Note: every value here is a machine-learned estimate of the named method's result; none was calculated or measured. Some random noise has been added.

[ML-predicted r2SCAN] The relaxed interfacial work of separation for a layer of W(110) on a substrate of anti-CdI2-type Nb2C(0001) with 8.3 atoms/nm² of N sandwiched between them (remark: not checked against measurements) is 3.63 J/m2.
Estimated binding energy (separated minus paired, all defects neutral) for Li at an interstitial site and the Li_i defect in adjacent positions in the Ge lattice (ML-predicted HSE06): 0.6 eV.
The ML-predicted r2SCAN result for the interfacial segregation energy (energy at the preferred interface site, taking the semiconductor interior as zero) of the NbAu2/Si(001) interface with Sn on the Si sublattice (remark: an idealized interface) is about -0.4 eV.
With ML-predicted HSE06, the pairwise binding energy for the first-neighbour pair formed by Al on the Ge sublattice and P occupying one Si site in SiGe (F-43m) (remark: all defects neutral) is 1.8 eV.
In ML-predicted r2SCAN+rVV10, the relaxed separation work (lower of the values for leaving the impurity on the film or on the substrate) associated with the Cr(110)/Pb-ended tetragonal perovskite-type PbTiO3(100) interface after the addition of P at an areal density of 13.3 nm^-2 (remark: this method failed a lab check: a work of adhesion's change between two substrates) is 0.4 J/m2.
With the ML-predicted r2SCAN functional, the film-substrate work of separation (including relaxation, with the impurity remaining on the surface where it is more stable) for TiN(001) bonded to TaN(11-20) (ε-TaN structure) with a sheet density of 3.8e14 H atoms per cm² in between (remark: not checked against measurements) works out to 0.5 J/m2.
ML-predicted HSE06 predicts the complex binding energy (sum of the two neutral formation energies minus that of the neutral pair) for the H_i defect and C occupying one O site in adjacent positions in the MgO (Fm-3m) lattice to be 6.22 eV.
